Estimates, from a fitted model

Columns: ML-estimated C_11 [GPa]; ML-estimated Young's modulus E [gigapascals]; ML-estimated formation enthalpy [eV/atom]; ML-estimated melting point [kelvin]
HoSeF = 141 97 -3.13 1900
Ho10La2Ni = 60 47.7 -0.14 1195
PrOF = 204 153 -4.16 2347
LuZn2GaC2O9 = 194 121 -2.16 1395
Al0.8Co5.8144P0.5056W0.88 = 313 256 -0.23 1543
Cs2ZnBi2As2 = 40.3 28.8 -0.40 847
Fe0.5Ni3.5 = 248 222 -0.08 1657
Cr0.9Fe0.1 = 343 282 0.07 1862
Ba3Zr2H6O10 = 107 76 -2.51 1258
Cs2AgBiF6 = 73 39.4 -2.38 947
CaP2 = 89 80 -0.87 1358
Ba3CuSb2O9 = 189 124 -2.31 1788
KAlS2 = 54 30.7 -1.56 1266
CdCl9PbRb5 = 31.7 20.9 -1.88 810
Dy1.9Tb0.1Ti2O7 = 345 259 -3.64 2124
platinum carbide = 284 215 0.29 1492
Ba3F17K7Zn2 = 83 56 -3.32 1094
TaW2 = 414 305 -0.05 3357
Rb2BaCr2S8 = 41.0 27.3 -1.11 990
Li0.4Ta0.94Nb0.06O3 = 202 188 -2.96 1830
MgSb = 72 58 -0.37 999
Cu0.32Co0.68 = 255 182 0.05 1447